# Learned estimates of DFT results for real and hypothetical materials

amorphous lutetium-carbon (5 at.% Lu and 95 at.% C, 3.450 g/cc) by ML-r²SCAN+rVV10 (remark: a learned potential made the glass) => formation energy 0.6 eV/atom
amorphous Hf-Ta-Zr-La-O (cation ratio Hf:Ta:Zr:La = 72:14:10:4) by ML-r²SCAN+rVV10 (remark: a learned potential made the glass) => density 8.8 g/cm³
Si0.875Ge0.125/Si0.25Ge0.75 on Ge(001) by ML-HSE06 with spin–orbit coupling (remark: this method failed a lab check) => electron barrier from the first layer into the second 0.6 eV
NaSrPdH₃ (P6₃/mmc) by ML-HSE06 => electronic permittivity 5.0
stack with Po oxide between amorphous SiO₂ and amorphous HfO₂ at a coverage of 3.6×10¹⁴ cations/cm² by ML-r2SCAN (remark: a learned potential made the glass; this method failed a lab check; the HfO2 is largely crystalline) => threshold shift -0.84 V
olivine-type Ca₂GeS₄, aluminum incorporated on the germanium sublattice (Al_Ge) by ML-r²SCAN with HSE06 band edges (remark: further charges may be stable) => transition level above valence band (0/-1) 1.0 eV
Ca₄SiO₂ (Cc) by ML-r2SCAN => shear modulus 34 GPa
ScFeGe₃ (I4mm) by ML-r2SCAN => mean linear thermal expansion at 300 K 13 ppm/K